Ba in Ag at 650 K
functional: ML-r2SCAN
grain boundary segregation free energy: -1.3 eV

copper containing dissolved chromium at 650 kelvin
functional: ML-r2SCAN
grain boundary segregation free energy: -0.3 eV

aluminum containing dissolved hafnium at 600 kelvin
functional: ML-r2SCAN
grain boundary segregation free energy: -0.3 eV

tungsten containing dissolved antimony at 850 kelvin
functional: ML-r2SCAN
grain boundary segregation free energy: -1.8 eV

silver containing dissolved magnesium at 600 kelvin
functional: ML-r2SCAN
grain boundary segregation free energy: -0.1 eV

Ru in Ta at 600 K
functional: ML-r2SCAN
grain boundary segregation free energy: -0.4 eV

nickel containing dissolved technetium at 500 kelvin
functional: ML-r2SCAN
grain boundary segregation free energy: -0.2 eV

copper containing dissolved arsenic at 750 kelvin
functional: ML-r2SCAN
grain boundary segregation free energy: -0.6 eV

platinum containing dissolved lithium at 700 kelvin
functional: ML-r2SCAN
grain boundary segregation free energy: 0.0 eV

tantalum containing dissolved calcium at 800 kelvin
functional: ML-r2SCAN
grain boundary segregation free energy: -1.2 eV

platinum containing dissolved bromine at 700 kelvin
functional: ML-r2SCAN
grain boundary segregation free energy: -1.0 eV

Br in Co at 750 K
functional: ML-r2SCAN
grain boundary segregation free energy: -1.2 eV

In in Rh at 750 K
functional: ML-r2SCAN
grain boundary segregation free energy: -0.5 eV

aluminum containing dissolved chlorine at 800 kelvin
functional: ML-r2SCAN
grain boundary segregation free energy: -1.4 eV

Cr in W at 550 K
functional: ML-r2SCAN
grain boundary segregation free energy: -0.6 eV

nickel containing dissolved bismuth at 750 kelvin
functional: ML-r2SCAN
grain boundary segregation free energy: -1.1 eV